Estimated by a model fitted to DFT

Formula & Space group & Case & Functional & Remark & Result \\
\hline
alpha-Al2O3 & R-3c & Sn on Al's site next to interstitial Cu & ML-estimated hybrid DFT (HSE06) & shallow levels aren't counted & (0/2−) charge transition level above the VBM 7.39 eV \\
HfZrO4 & Pc & B on Zr's site next to Ta on Zr's site, an ordered alloy & ML-hybrid DFT (HSE06) & shallow levels aren't counted & (3+/2+) charge transition level above the VBM 0.43 eV \\
zinc-blende cadmium(II) telluride & - & $\mathrm{As_{Te}}$-$\mathrm{Ba_{Cd}}$ pair & ML-estimated hybrid DFT (HSE06) & - & pairing energy for neutral defects (positive means attraction) 0.36 eV \\
ferroelectric orthorhombic hafnium dioxide & - & $\mathrm{As_{O}}$-$\mathrm{Ta_{Hf}}$ pair & ML-estimated hybrid DFT (HSE06) & shallow levels aren't counted & (4+/2+) charge transition level above the VBM 1.91 eV \\
alpha-quartz SiO2 & P3221 & As on O's site next to interstitial F & surrogate hybrid DFT (HSE06) & - & pairing energy for ($\mathrm{As_{O}}$-$\mathrm{F_{i}}$)$^{2+}$ formed from $\mathrm{As_{O}}^{+}$ + $\mathrm{F_{i}}^{+}$ (positive means attraction) 4.08 eV \\
4H-carborundum & - & $\mathrm{Au_{C}}$-$\mathrm{B_{Si}}$ pair & surrogate hybrid DFT (HSE06) & - & pairing energy for ($\mathrm{Au_{C}}$-$\mathrm{B_{Si}}$)$^{0}$ formed from $\mathrm{Au_{C}}^{+}$ + $\mathrm{B_{Si}}^{-}$ (positive means attraction) 2.12 eV \\
monoclinic zirconium oxide & - & $\mathrm{Cl_{O}}$-$\mathrm{Be_{i}}$ pair & ML-predicted hybrid DFT (HSE06) & - & pairing energy for ($\mathrm{Cl_{O}}$-$\mathrm{Be_{i}}$)$^{0}$ formed from $\mathrm{Cl_{O}}^{0}$ + $\mathrm{Be_{i}}^{0}$ (positive means attraction) 0.39 eV \\
alpha-gallium(III) nitride & - & $\mathrm{Na_{Ga}}$-$\mathrm{C_{i}}$ pair & estimated hybrid DFT (HSE06) & - & pairing energy for neutral defects (positive means attraction) 4.49 eV \\
alpha-quartz germanium oxide & P3$_{1}$21 & $\mathrm{As_{O}}$-$\mathrm{Ni_{i}}$ pair & ML-predicted hybrid DFT (HSE06) & - & pairing energy for ($\mathrm{As_{O}}$-$\mathrm{Ni_{i}}$)$^{5+}$ formed from $\mathrm{As_{O}}^{3+}$ + $\mathrm{Ni_{i}}^{2+}$ (positive means attraction) -1.97 eV \\
cubic gallium(III) arsenide & - & complex of a C-for-As substitution and a vanadium interstitial defect & surrogate hybrid DFT (HSE06) & - & pairing energy for ($\mathrm{C_{As}}$-$\mathrm{vanadium_{i}}$)$^{0}$ formed from $\mathrm{C_{As}}^{-}$ + $\mathrm{vanadium_{i}}^{+}$ (positive means attraction) 0.55 eV \\
diamond cubic elemental silicon & - & $\mathrm{S_{Si}}$-$\mathrm{Ni_{i}}$ pair & estimated hybrid DFT (HSE06) & - & pairing energy for Fermi level in the middle of the gap (positive means attraction) 0.2 eV \\
bixbyite In2O3 & Ia-3 & C on In's site next to P on O's site & ML-predicted hybrid DFT (HSE06) & shallow levels aren't counted & (2+/0) charge transition level above the VBM 2.02 eV \\